crystal; functional; remark; unrelaxed work of separation [J/m²]
largely disordered PdTi/ZrO2 interface; ML-r²SCAN; a learned potential made the glass; 4.06
crystalline W3YN4/HfO2 interface; ML-r²SCAN; a learned potential made the glass; 2.06
Pt3Ni/ZrO2 interface, with 7 interfacial O atoms per nm²; ML-r²SCAN; a learned potential made the glass; 2.19
crystalline Zr3MoC4/HfSiO4 interface; ML-r²SCAN; a learned potential made the glass; 1.25
largely disordered LuAl on amorphous Al2O3 with 4.5 O/nm² between them; ML-r²SCAN; a learned potential made the glass; 3.38
SrMo/HfO2 interface; ML-r²SCAN; a learned potential made the glass; 2.54
SrW/HfO2 interface; ML-r²SCAN; a learned potential made the glass; 2.47
crystalline Ta3NbC4/HfO2 interface, with 7 interfacial O atoms per nm²; ML-r²SCAN; a learned potential made the glass; 2.61
AgIr/ZrO2 interface; ML-r²SCAN; a learned potential made the glass; 0.68
Zr3Ru on amorphous Al2O3; ML-r²SCAN; a learned potential made the glass; 3.35
crystalline Nb3TiN4/HfO2 interface, with 4.5 interfacial O atoms per nm²; ML-r²SCAN; a learned potential made the glass; 4.40
crystalline MoTaN2 on amorphous Al2O3 with 4.5 O/nm² between them; ML-r²SCAN; a learned potential made the glass; 3.75
crystalline Mo3ZrC4/ZrO2 interface, with 7 interfacial O atoms per nm²; ML-r²SCAN; a learned potential made the glass; 3.05
Rh3Fe/HfO2 interface; ML-r²SCAN; a learned potential made the glass; 1.76
crystalline Nb3MoC4 on amorphous SiO2; ML-r²SCAN; a learned potential made the glass; 0.72
AuNi on amorphous HfO2; ML-r²SCAN; a learned potential made the glass; 1.07